Task: estimate the ML-r2SCAN+U and HSE06 result for Ba2NiTiO6 (I-4m2).
Answer: static dielectric constant 33.9

Q: What does ML-r2SCAN and r2SCAN+rVV10 give for C14H14BrNO (P-1)?
A: The static dielectric constant is 3.91.

Task: estimate the ML-r2SCAN and r2SCAN+rVV10 result for SnZnBaSe4 (I-4).
Answer: static dielectric constant 10.9

Q: What does ML-r2SCAN+U and HSE06 give for CuKP3O9 (P63/m)?
A: The static dielectric constant is 5.51.

Q: What does ML-r2SCAN and r2SCAN+rVV10 give for YIF2 (P-3m1)?
A: The static dielectric constant is 8.7.

Task: estimate the ML-r2SCAN meta-GGA result for Pa2BaO6 (P-31m).
Answer: static dielectric constant 15.6

Q: What does ML-r2SCAN meta-GGA give for BiLuSrYO6 (Pc)?
A: The static dielectric constant is 25.9.

Q: What does ML-r2SCAN meta-GGA give for PtK2H4 (P4/mmm)?
A: The static dielectric constant is 5.31.

Task: estimate the ML-r2SCAN+rVV10 result for In2SrSe4 (I-4).
Answer: static dielectric constant 12.8

Task: estimate the ML-r2SCAN meta-GGA result for NaY2F7 (R-3m).
Answer: static dielectric constant 8.8

Task: estimate the ML-r2SCAN+U and HSE06 result for ScMnCsCl6 (P312).
Answer: static dielectric constant 6.37

Q: What does ML-r2SCAN+U and HSE06 give for Mn3Zn4O10 (Cmce)?
A: The static dielectric constant is 16.5.

Task: estimate the ML-r2SCAN and r2SCAN+rVV10 result for BPH4SF2 (P-1).
Answer: static dielectric constant 3.75

Q: What does ML-r2SCANh give for Ga2Sr3As4 (C2/c)?
A: The static dielectric constant is 16.8.

Task: estimate the ML-r2SCAN+U and HSE06 result for TlNiSnF5 (Imma).
Answer: static dielectric constant 18.8

Task: estimate the ML-r2SCAN meta-GGA result for β-NaFeO2-type InLiSe2.
Answer: static dielectric constant 8.0

Q: What does ML-PBEsol+U give for TiHf3TmPr3O12 (Pnma)?
A: The static dielectric constant is 23.4.

Q: What does ML-r2SCAN meta-GGA give for PtZrMg2 (F-43m)?
A: The static dielectric constant is 36.8.

Q: What does ML-r2SCAN and r2SCAN+rVV10 give for InSbS3 (Pnma)?
A: The static dielectric constant is 28.8.

Q: What does ML-r2SCAN meta-GGA give for La2InRhO6 (P21/c)?
A: The static dielectric constant is 20.3.

Task: estimate the ML-r2SCAN+U, with HSE06's ε∞ result for Re6Zr3Li3O16 (P21).
Answer: static dielectric constant 15.9

Task: estimate the ML-r2SCANh result for CaTa2O6 (Cmmm).
Answer: static dielectric constant 42.6

Task: estimate the ML-r2SCAN meta-GGA result for TiTlF7 (P21).
Answer: static dielectric constant 12.8

Q: What does ML-r2SCAN+U, with HSE06's ε∞ give for Ga2CuO4 (Fd-3m)?
A: The static dielectric constant is 13.8.